Within ML-DFT-HSE06, Br2 Cd2 O3 Te1 (space group Pccn) is found to have an estimated least direct gap of 4.3 eV.